Estimates, from a fitted model

Columns: ML-estimated energy of formation [eV/atom]; ML-estimated mean atomic volume [Å³]
monoclinic Np2Te5 (space group C2/c) | -1.01 29.4
Sc4UO5 | -3.29 12.51
K3U2Ge2RhO11 | -2.54 15.67
Pt4U | -0.67 17.22
tetragonal Th2Sb (space group I4/mcm) | -0.77 30.1
U2Os | -0.17 19.72
Th2Zn2Ge5O16 | -2.47 13.48
PuSi3 | -0.48 16.90
ThO | -3.09 16.29
ZnUO4 | -2.77 12.89
Rb4USi3O11 | -2.93 16.81
UCo2O6 | -2.16 11.07
UCuO4 | -2.48 12.98
Na8NpO8 | -2.04 13.58
PuH2 | -0.61 12.56